{"compound": "Ca2AuAl6Si4", "space_group": "R-3m", "method": "ML-DFT-r2SCAN", "estimated Eg [eV]": 0.00}
{"compound": "ScKV2Te4", "space_group": "P21/m, #11", "method": "ML-DFT-r2SCAN", "estimated Eg [eV]": 0.83}
{"compound": "HfTiZn3", "space_group": "C2/m", "method": "ML-DFT-r2SCAN", "estimated Eg [eV]": 0.00}
{"compound": "Ho5Sc4Al6Co5", "space_group": "P3", "method": "ML-DFT-r2SCAN", "remark": "4f levels left out", "estimated Eg [eV]": 0.00}